# ML estimates for materials that may not exist

Formula & Space group & Method & Remark & top zone-centre optical mode [cm⁻¹] \\
\hline
Gd2(CN2)3 & C2/m & ML-r²SCAN & without LO-TO splitting & 2125 \\
YB12H12 & C2/c & ML-r²SCAN & without LO-TO splitting & 2558 \\
Ca4MnS5 & I-4 & ML-r2SCAN+rVV10 & without LO-TO splitting & 295 \\
Mo3Sn7 & Aem2 & ML-r²SCAN & without LO-TO splitting & 252 \\
monoclinic Na5Ag3C4O12 & C2/m & ML-HSE06 & without LO-TO splitting & 1555 \\
monoclinic LaCu2SiRh3 & Pm & ML-r²SCAN & without LO-TO splitting & 365 \\
Ga3AgGeTe5 & I-42m & ML-r²SCAN & without LO-TO splitting & 220 \\
Li6Re3B4N3 & P-3m1 & ML-r²SCAN & without LO-TO splitting & 1119 \\
monoclinic Rb3BiSb2O6 & C2 & ML-r²SCAN & without LO-TO splitting & 698 \\
tetragonal AuGaSe2 & I-42m & ML-r²SCAN & without LO-TO splitting & 267 \\
monoclinic Ni2As2O7 & C2/m & ML-r2SCAN+U & without LO-TO splitting & 974 \\
trigonal K3YbNp2O8 & P-3m1 & ML-r²SCAN & without LO-TO splitting & 720 \\
Ca2Pd3O8 & R-3m & ML-r²SCAN & without LO-TO splitting & 614 \\
Ga2SiTe5 & Cc & ML-r2SCAN+rVV10 & without LO-TO splitting & 381 \\
rhombohedral Y3TiO6 & R-3 & ML-r2SCAN+U & without LO-TO splitting & 640 \\
Ba5GeBi2 & Pnma & ML-r²SCAN & without LO-TO splitting & 142 \\
orthorhombic SSi6 & Cmcm & ML-r²SCAN & without LO-TO splitting & 533 \\
Y2HfGeTe6 & C2/m & ML-r2SCAN+rVV10 & without LO-TO splitting & 186 \\
monoclinic Sc8Ni3Se2S7 & Pc & ML-r2SCAN+rVV10 & without LO-TO splitting & 369 \\
monoclinic Pd2BeSiSeS3 & C2/m & ML-r2SCANh & without LO-TO splitting & 641 \\
monoclinic TaNbTeO6 & Cm & ML-r2SCAN+U & without LO-TO splitting & 896 \\
triclinic DyHW2O8 & P-1 & ML-r²SCAN & without LO-TO splitting & 3062 \\
Ba3InRhO6 & R-3c & ML-r²SCAN & without LO-TO splitting & 553 \\
trigonal Nb3SBr7 & P3m1 & ML-r2SCAN+rVV10 & without LO-TO splitting & 428 \\